Estimates for ideal, clean interfaces

Calculations on the hexagonal Si3N4(10-10)/MgF2(100) interface with surrogate r2SCAN+rVV10 yield an ideal work of separation (W_sep) of 0.9 J/m².

With surrogate r2SCAN+rVV10, we obtain for the δ-NbN(100)/TaNi3(010) interface an ideal work of separation (W_sep) of 4.2 J/m².

Calculations on the PtTe2(0001)/CaMg2N2(0001) interface with surrogate r2SCAN+rVV10 (remark: this method failed a lab check: work of separation) yield an ideal work of separation (W_sep) of 0.64 J/m².

Calculations on I4122 CdAs2(110) on P42/mnm SnO2(101) with surrogate r2SCAN+rVV10 yield an ideal work of separation (W_sep) of 0.96 J/m².